Formula	Symmetry	System	Functional	Remark	Result
CsRbBeI<sub>4</sub>	No. 167	-	ML-r²SCAN+rVV10	-	effective mass of a hole (m*<sub>h</sub>) 1.77 mₑ
Hf<sub>4</sub>MnRu<sub>3</sub>(110) slab	No. 123	-	an ML model of the study of adsorption in HSE06 (starting from r²SCAN's structures)	-	HSE06 adsorption energy of H -1.26 eV
bilayer PbGe2S6	-	-	ML-r²SCAN+rVV10	this method failed a lab check	separation energy per unit area 0.263 J m⁻²
Bi<sub>5</sub>Si<sub>2</sub>Te<sub>2</sub>	No. 64	-	ML-r²SCAN+rVV10	-	predicted band gap E<sub>g</sub> 0.00 eV
BaAu<sub>3</sub>Si(001) slab	No. 12	-	ML-r2SCAN meta-GGA	-	vacuum work function 2.95 eV
β-gallia-structured Ga<sub>2</sub>O<sub>3</sub>(010)/RuAl(110) interface	-	-	ML-r²SCAN+rVV10 with HSE06 band edges	-	Schottky barrier height for electrons 0.81 eV
P in the Pt matrix (T = 550 K)	-	-	ML-r2SCAN meta-GGA	-	free energy of grain boundary segregation -1.45 eV
potassium hexafluoroplatinate(IV)	No. 148	(0001) slab, from the bulk band edges	ML-r²SCAN+rVV10	-	E<sub>vac</sub> − E<sub>VBM</sub> 6.53 eV